Predictions of a model fitted to DFT for real and hypothetical materials (not first-principles results):

Crystal & Theory & Remark & Effective work function [eV] \\
\hline
Sn$_{3}$Hf gate electrode on a-HfO$_{2}$ & ML-DFT (r2SCAN) & a learned potential made the glass; this method failed a lab check & 3.97 \\
ZrSc on amorphous HfO2 & ML-DFT (r2SCAN) & a learned potential made the glass; this method failed a lab check & 3.39 \\
HfZr gate electrode on a-Al$_{2}$O$_{3}$ & ML-DFT (r2SCAN) & a learned potential made the glass; this method failed a lab check & 3.69 \\
crystalline MoHfN$_{2}$ gate electrode on a-Al$_{2}$O$_{3}$ & ML-DFT (r2SCAN) & a learned potential made the glass; this method failed a lab check & 3.35 \\
InNi on amorphous Al2O3 with 2 O/nm² between them & ML-DFT (r2SCAN) & a learned potential made the glass; this method failed a lab check & 4.59 \\
largely disordered AgPb gate electrode on a-HfO$_{2}$, interfacial oxygen 2 nm⁻² & ML-DFT (r2SCAN) & a learned potential made the glass; this method failed a lab check & 4.65 \\
crystalline MoWN$_{2}$ gate electrode on a-SiO$_{2}$ & ML-DFT (r2SCAN) & a learned potential made the glass; this method failed a lab check & 4.44 \\
Rh$_{3}$Pd gate electrode on a-ZrO$_{2}$ & ML-DFT (r2SCAN) & a learned potential made the glass; this method failed a lab check & 4.79 \\